Q: What does ML-r2SCAN+rVV10 give for TeO2-Bi2O3-HfO2-Al2O3 glass (molar ratio 69.4:12.1:15:3.5) (remark: a learned potential made the glass)?
A: The modulus of elasticity in tension is 50.1 GPa.

Task: estimate the ML-r2SCAN+rVV10 with HSE06 band edges result for an O-site vacancy (VO) in caesium uranyl chloride in C2/m (remark: further charges may be stable).
Answer: (0/−1) CTL above the VBM 3.67 eV

Q: What does ML-HSE06 hybrid DFT give for MgHgCd2S4 in Pmn21?
A: The ε_inf is 5.09.

Q: What does ML-r2SCAN meta-GGA give for Na5Am3O8 in R-3m?
A: The elastic shear modulus is 46.5 GPa.

Q: What does ML-r2SCAN meta-GGA give for Ba21OSe6S8F12 in Cm?
A: The ΔE_f is -3.04 eV atom⁻¹.

Task: estimate the ML-r2SCAN meta-GGA result for MnRhGeO6 in P312.
Answer: predicted band-gap energy 0.00 eV

Task: estimate the ML model of a dielectric-dependent hybrid + SOC result for the β-AlGaO3/β-Al1.5In0.25Ga0.25O3 heterojunction, pseudomorphic on β-Al0.5Ga1.5O3(−201) (remark: this method failed a lab check).
Answer: conduction-band edge of β-Al1.5In0.25Ga0.25O3 above that of β-AlGaO3 0.16 eV

Q: What does ML-r2SCAN with HSE06's shift give for Te38Si34S21P7 glass (remark: a learned potential made the glass; this method failed a lab check)?
A: The predicted Tauc gap is 1.30 eV.